Machine-learning estimates, not calculations

| Formula | Case | Method | Remark | Ε(-1/-2) referenced to the valence band edge [eV] |
|---|---|---|---|---|
| alpha-Al2O3 | complex of substitutional N on the O sublattice and substitutional W on the Al sublattice | surrogate HSE06 | shallow levels aren't counted | 7.2 |